Neural-network predictions

With an ML model of the study of adsorption in HSE06+D4 (starting from r2SCAN's structures), we obtain for a (201) slab of VCoGa2 [Pnma] a ΔE_ads(H2O) at the HSE06-D4 level of -0.78 eV.

With ML-r2SCAN meta-GGA, we obtain for CaGeAs2 [I-42d] a rigidity modulus of 11.2 GPa.

Calculations on amorphous Ge26As28Te46 with ML-r2SCAN meta-GGA (remark: a learned potential made the glass) yield a static relative permittivity of 22.1.

With ML-r2SCAN meta-GGA, we obtain for Hf on CdSe(0001) an energy per unit interface area of -0.60 J m-2.

Calculations on Ho5Pd2In4 [Pbam] with ML-r2SCAN meta-GGA yield a rigidity modulus of 38.2 GPa.

With ML-r2SCAN+U, we obtain for LaInCoO4 [P1] (remark: without LO-TO splitting) a maximum zone-center phonon frequency (no LO-TO splitting) of 607 1/cm.

Calculations on trigonal Sb2Te (0001) on an orthorhombic PdF4 (100) substrate with ML-r2SCAN+rVV10 with HSE06 band edges (remark: this method failed a lab check) yield a ΦBn of 0.84 eV.

Calculations on GaRhGe3 [Cmmm] with ML-r2SCAN meta-GGA yield a predicted energy gap of 0.00 eV.